Crystal, Symmetry, System, Method, Remark, Result
orthorhombic CrNb, "Cmmm, No. 65", -, ML-r2SCAN meta-GGA, -, modulus of rigidity (G) 54 GPa
orthorhombic Ge₂Te₁₈Ir₇Pt₃, "Pmmn, No. 59", -, ML-r2SCAN+rVV10, -, modulus of rigidity (G) 46.3 GPa
rhombohedral Ba₃LaBiSe₆, "R3̄c, No. 167", -, ML-r2SCAN+rVV10, -, modulus of rigidity (G) 23.9 GPa
tetragonal Ga₂Si₄NiPd₂, "I4mm, No. 107", -, ML-r2SCAN meta-GGA, -, bulk elastic modulus 130 GPa
orthorhombic SiZrS₄, "Amm2, No. 38", point defect S_Si, ML-HSE06 hybrid DFT, further charges may be stable, acceptor level (-1/0) above Ev 1.40 eV
melt-quenched amorphous Pb₃₃Te₅₇S₁₀ (at.%), -, -, ML-r2SCAN with HSE06's shift, a learned potential made the glass; this method failed a lab check, estimated Tauc gap energy ET 0.79 eV
interface of Cd₀.₄₃₇₅Mg₀.₅₆₂₅S₀.₄₃₇₅Te₀.₅₆₂₅ with AlP on GaP(001), -, -, ML-HSE06 + SOC, this method failed a lab check, Ev(Cd₀.₄₃₇₅Mg₀.₅₆₂₅S₀.₄₃₇₅Te₀.₅₆₂₅) - Ev(AlP) 0.83 eV
monoclinic CrCdIn₃F₁₁, "C2, No. 5", -, ML-r2SCAN+U, -, conduction-band effective mass 0.54 m_0